| crystal | space group | case | theory | result |
|---|---|---|---|---|
| Cr2CuAgPbF10 | C2/c | - | ML-r2SCAN+U shifted to the HSE06 gap | direct absorption at 589 nm 0.0 per μm |
| Ir3Ni4Mg | No. 123 | - | ML-DFT (r2SCAN) | reflectance (550 nm) 69.2 % |
| Ti3BaS8 | No. 11 | (001) slab | ML-r2SCAN+U | predicted gap at face 0.54 eV |
| In6Ti5Hf | No. 71 | - | ML-DFT (r2SCAN) | highest plasma frequency 3.43 eV |